Machine-learning estimates, not calculations

1. α-Al2O3, empty Al lattice site immediately neighbouring a vacancy on the Al sublattice: ML-HSE06 (remark: shallow levels aren't counted) E(0/-1) − E_VBM 1.6 eV
2. β-Ga2O3, nearest-neighbour pair of Be substituting for Ga and the Be_i defect: ML-HSE06 (remark: shallow levels aren't counted) transition level above valence band (+2/+1) 0.09 eV
3. baddeleyite (ZrO2), W on the Zr site beside In replacing a Zr atom: ML-estimated HSE06 (remark: shallow levels aren't counted) thermodynamic charge transition level (0/-1) from the valence band 3.74 eV
4. baddeleyite-type HfO2, nearest-neighbor pair of titanium substituting for hafnium and beryllium in place of one hafnium atom: surrogate HSE06 (remark: shallow levels aren't counted) +2/+1 ionization level above the VBM 0.31 eV
5. 3C-SiC, P on C's site next to S on C's site: ML-predicted HSE06 (remark: shallow levels aren't counted) +3/+2 level relative to the VBM 1.89 eV
6. bulk 2H-MoS2, Mn_i defect as a nearest neighbour of a single Mo atom replacing S: surrogate HSE06 (remark: shallow levels aren't counted) position of the +1/0 level above the VBM 1.29 eV